Surrogate-model predictions

alpha-quartz silica, complex formed by a Ba-on-Si substitution and a Si vacancy defect by estimated HSE → E_bind (Ba(Si)⁺¹ + v(Si)⁰ -> (Ba(Si)–v(Si))⁺¹, positive means attraction) 4.91 eV